Surrogate-model predictions

tantalum disilicide (10-10)/ScAlN₂ (110) [wurtzite (10-10)]; estimated r2SCAN+rVV10 (remark: this method failed a lab check: work of separation); ideal work of separation (W_sep): 2.92 J m-2
SrTl (110)/calcium (100); estimated r2SCAN+rVV10; ideal work of separation (W_sep): 1.12 J m-2
YNi₂ (100)/trititanium aluminide (0001); estimated r2SCAN+rVV10; ideal work of separation (W_sep): 3.78 J m-2
calcium orthostannate (010)/barium oxide (100); estimated r2SCAN+rVV10; ideal work of separation (W_sep): 1.18 J m-2
radium fluoride (111)/silicon (111); estimated r2SCAN+rVV10; ideal work of separation (W_sep): 1.45 J m-2
antimony (0001)/iridium (111); estimated r2SCAN+rVV10; ideal work of separation (W_sep): 2.08 J m-2
hafnium dihydride (112)/IrGe₄ (10-11); estimated r2SCAN+rVV10; ideal work of separation (W_sep): 2.35 J m-2
LaGa₂ (10-12)/zinc diselenide (100); estimated r2SCAN+rVV10 (remark: this method failed a lab check: work of separation); ideal work of separation (W_sep): 2.91 J m-2
Ti₅Al₂C₃ (0001)/LuMg (111); estimated r2SCAN+rVV10; ideal work of separation (W_sep): 2.85 J m-2
P213 FeSi(100) on Pa-3 RuSe2(100); estimated r2SCAN+rVV10; ideal work of separation (W_sep): 2.71 J m-2
LuMg (110)/radium fluoride (111); estimated r2SCAN+rVV10 (remark: this method failed a lab check: work of separation); ideal work of separation (W_sep): 0.94 J m-2
cubic cadmium selenide (100)/barium hydride chloride (001); estimated r2SCAN+rVV10; ideal work of separation (W_sep): 0.55 J m-2